Estimated by a model fitted to DFT

Formula, Functional, Remark, Ideal work of separation [J/m2]
Si-terminated La2SiO5(010) covered by Cd(0001), ML-predicted r2SCAN+rVV10, this method failed a lab check: a work of adhesion's change between two substrates, 0.4
RbDyS2(0001)/hexagonal CdS(10-10) stack, ML-predicted r2SCAN+rVV10, -, 0.3
Pd(110)/TaNi3(001) stack, ML-predicted r2SCAN+rVV10, -, 3.9
TiAl3(101)/RuAl(111) stack, ML-predicted r2SCAN+rVV10, -, 5.8
P63mc AlN(10-10) on P4/mbm RbAlF4(100), ML-predicted r2SCAN+rVV10, -, 1.2
GdSb(100)/hexagonal CdSe(10-10) stack, ML-predicted r2SCAN+rVV10, this method failed a lab check: work of separation, 0.8
LaMg(110)/MgO2H2(0001) stack, ML-predicted r2SCAN+rVV10, this method failed a lab check: work of separation, 0.7
P4/nmm PbClF(001) on Pm-3m BaZrO3(100), ML-predicted r2SCAN+rVV10, -, 0.8
ScAl3(100)/CaNb2O4(100) stack, ML-predicted r2SCAN+rVV10, this method failed a lab check: work of separation, 1.5
Im-3m V(100) on P63/mmc Cd(10-11), ML-predicted r2SCAN+rVV10, -, 2.8
Ir(110)/LiPd(10-11) stack, ML-predicted r2SCAN+rVV10, -, 3.6
HfB2(10-11)/InBi(001) stack, ML-predicted r2SCAN+rVV10, -, 1.1